Rough figures, taken from calculations and perturbed at random

formula & case & functional & remark & transition level ε(0/2-) measured from the VBM [eV] \\
\hline
hexagonal lanthanum(III) oxide & F–Ge defect pair (F(O)–Ge(La)) & approximate HSE06 & the host may rearrange around F_O–Ge_La(-2) & 3.97 \\